formula; symmetry; case; method; remark; result
RbCe3HfGeS8; P-1, No. 2; -; ML-r2SCAN shifted to the HSE06 gap; -; optical absorption edge at 1 μm⁻¹ (direct transitions only) 2.70 eV
RuMg2FeO6; R3, No. 146; -; ML-r2SCAN+U; -; predicted direct-gap volume deformation potential a_V 0.73 eV
film of CuZn(110) on Y2SiO5(001) (X2 oxyorthosilicate structure); -; -; ML-r2SCAN+rVV10; this method failed a lab check; work of adhesion W_ad (at most 2γ_metal) 0.96 J m⁻²
LiInSc4O8; F-43m, No. 216; -; ML-DFT-r2SCAN; -; max. piezo charge constant d (shear mode) 1.25 pC/N
Sm2S3O12; C2/c, No. 15; -; ML-r2SCAN shifted to the HSE06 gap; -; constringence 70
GaAl3; R-3m, No. 166; -; ML-DFT-r2SCAN; -; imaginary permittivity ε″ at 633 nm 25.4
LiPO3; R-3; Ti on P's site, in the growth that favours it most; ML-r2SCAN with HSE06 band edges; further charges may be stable; formation energy in the +2 charge state with the Fermi level at the valence band maximum 0.37 eV
ScTa3N6; P21/m, No. 11; -; ML-DFT-r2SCAN; -; highest polar longitudinal optical phonon frequency 819 cm-1
Sr2PtO4; I41/acd, No. 142; T = 300 K; ML-DFT-r2SCAN; -; tunnelling contribution as a percentage of thermal conductivity 10.8
Fm-3m AcH2(111) on C2/c SrGeO3(10-1); -; -; ML-r2SCAN+rVV10 with HSE06 band edges; this method failed a lab check; Schottky barrier to the valence band 5.00 eV
SrCr4S7; P21/c, No. 14; -; ML-DFT-r2SCAN; -; universal anisotropy index A^U 0.60
Y2Mg2Sn; Cmmm, No. 65; -; ML-DFT-r2SCAN; -; unscreened Drude plasma energy 3.49 eV